Estimated by a model fitted to DFT

compound  symmetry  system  method  result
SiC  -  mobile interstitial In in charge state +1, 3C  surrogate r2SCAN  migration enthalpy 2.14 eV
Al2O3  C2/m  Al-site Na with an adjacent Al vacancy in the -5 charge state, θ-phase  ML-r2SCAN  migration barrier 2.54 eV
zircon, ZrSiO4  -  Ge interstitial in the 0 charge state  estimated r2SCAN  rate-limiting migration barrier 0.41 eV
ZrO2  P21/c  migration of interstitial Cr, monoclinic, charge +2  ML-predicted r2SCAN  activation energy for migration 2.72 eV
Y3Al5O12  Ia-3d  interstitial W carrying total charge 0, garnet  surrogate r2SCAN  migration energy 1.22 eV
zinc-blende ZnTe  -  vacancy-assisted Zr on Zn sites (with V_Zn) carrying total charge -2  ML-r2SCAN  diffusion barrier 1.53 eV
GaP  -  Be on interstitial sites in charge state +2, zinc-blende  ML-predicted r2SCAN  migration barrier 0.78 eV
HfO2  Pca21  Fe(i) carrying total charge +1, polar orthorhombic  surrogate HSE06  kinetic barrier to long-range diffusion 2.22 eV
hafnon, HfSiO4  -  interstitial Fe atom, q = +4  estimated r2SCAN  kinetic barrier to long-range diffusion 0.83 eV
germanium  -  substitutional Sb on the Ge sublattice diffusing with a Ge vacancy with charge -1  estimated HSE06  migration energy 0.94 eV
AlAs  -  interstitial O, q = 0, zinc-blende  surrogate r2SCAN  kinetic barrier to long-range diffusion 2.13 eV
rutile GeO2  -  diffusing Br interstitials carrying total charge -1  ML-predicted r2SCAN  migration barrier 0.55 eV
BeO  P63mc  Re on the Be site paired with a Be vacancy in the -2 charge state, wurtzite  estimated HSE06  activation energy for migration 2.73 eV
Sc2O3  Ia-3  migration of interstitial nitrogen, bixbyite, charge +1  ML-estimated r2SCAN  migration barrier 1.57 eV
Si  -  interstitial Pt carrying total charge +2, diamond-cubic  ML-estimated r2SCAN  long-range migration barrier 0.77 eV
zinc-blende BAs  -  diffusing Sb interstitials in the 0 charge state  surrogate r2SCAN  migration barrier 1.5 eV
InP  F-43m  Te migration by the vacancy mechanism, zinc-blende, on P's site, paired with a vacancy of P, charge 0  ML-estimated HSE06  long-range migration barrier 2.57 eV
CaF2  -  Nb on the Ca site paired with a Ca vacancy in the +1 charge state, fluorite-type  ML-estimated r2SCAN  diffusion barrier 3.14 eV
ZnS  F-43m  migration of interstitial barium, zinc-blende, charge +2  ML-r2SCAN  rate-limiting migration barrier 1.08 eV
GaAs  F-43m  Ta migration by the vacancy mechanism, zinc-blende, on Ga's site, paired with a vacancy of Ga, charge -1  ML-predicted r2SCAN  migration barrier 2.11 eV
wurtzite ZnO  -  +3 state of vacancy-assisted N on O sites (with V_O)  surrogate r2SCAN  migration enthalpy 1.41 eV
C  -  interstitial Co in charge state +3, diamond-cubic  estimated r2SCAN  migration barrier 1.94 eV
SnO  P4/nmm  migration of interstitial Fe, tetragonal, charge +3  surrogate r2SCAN  hopping barrier for long-range diffusion 0.76 eV
ZnSe  F-43m  As(i) in the +1 charge state, zinc-blende  ML-r2SCAN  hopping barrier for long-range diffusion 0.6 eV
SnO2  P42/mnm  diffusing H interstitials [-1], rutile  ML-predicted r2SCAN  long-range migration barrier 0.59 eV
orthorhombic YF3  -  interstitial Re atom, q = +1  estimated r2SCAN  activation energy for migration 1.66 eV
HfZrO4  -  interstitial Sc atom, q = +1, ordered ferroelectric  ML-r2SCAN  migration barrier 2.05 eV
LaAlO3  -  Cr_int in the +1 charge state, rhombohedral  estimated r2SCAN  energy barrier for diffusion (excluding formation) 1.37 eV
SiO2  -  B interstitial [+1], α-quartz  surrogate HSE06  migration barrier 1.69 eV
CdTe  -  -1 state of mobile interstitial I, zinc-blende  surrogate r2SCAN  migration barrier 0.84 eV
InGaZnO4  P2/m  B atom at an interstitial site in the -1 charge state, ordered crystalline  surrogate r2SCAN  hopping barrier for long-range diffusion 1.48 eV
zinc-blende GaSb  -  Co_i in charge state +3  ML-r2SCAN  activation energy for migration 0.8 eV